# Learned estimates of DFT results for real and hypothetical materials

Task: estimate the ML-r²SCAN+rVV10 and r²SCAN result for TaAg$_3$Te$_2$S$_2$ [Cmm2].
Answer: largest effective transverse piezoelectric coefficient of a clamped film 0.124 C/m²

Task: estimate the ML-r²SCAN+rVV10 and r²SCAN result for Ga$_2$HgSe$_3$S [P1].
Answer: largest effective transverse piezoelectric coefficient of a clamped film 0.330 C/m²

Q: What does ML-DFT (r2SCAN) give for Mg2ZnWN4 [I-42m]?
A: The largest effective transverse piezoelectric coefficient of a clamped film is 0.44 C/m².

Task: estimate the ML-r²SCAN+rVV10 and r²SCAN result for SrK$_2$SI$_2$ [Cmc2$_1$].
Answer: largest effective transverse piezoelectric coefficient of a clamped film 0.221 C/m²

Task: estimate the ML-DFT (r2SCAN) result for SnAgNaO$_3$ [Cmc2$_1$].
Answer: largest effective transverse piezoelectric coefficient of a clamped film 1.03 C/m²

Task: estimate the ML-r²SCAN+rVV10 and r²SCAN result for RbNbOBr4 [C2].
Answer: largest effective transverse piezoelectric coefficient of a clamped film 0.266 C/m²

Q: What does ML-DFT (r2SCAN) give for InCd$_3$AgS$_5$ [P1]?
A: The largest effective transverse piezoelectric coefficient of a clamped film is 0.44 C/m².

Q: What does ML-DFT (r2SCAN) give for CsBa$_2$BO$_3$Br$_2$ [R32]?
A: The largest effective transverse piezoelectric coefficient of a clamped film is 0.097 C/m².

Task: estimate the ML-DFT (r2SCAN) result for InMgCsH$_6$ [P321].
Answer: largest effective transverse piezoelectric coefficient of a clamped film 0.091 C/m²

Q: What does ML-r²SCAN+rVV10 and r²SCAN give for BeCu$_3$Te$_4$ [P$\bar{4}$3m]?
A: The largest effective transverse piezoelectric coefficient of a clamped film is 0.182 C/m².

Q: What does ML-r²SCAN+U give for GaCrTeO$_6$ [P4$_2$nm]?
A: The largest effective transverse piezoelectric coefficient of a clamped film is 0.088 C/m².

Q: What does ML-DFT (r2SCAN) give for NaTi$_3$O$_{19}$P$_5$ [Cm]?
A: The largest effective transverse piezoelectric coefficient of a clamped film is 0.49 C/m².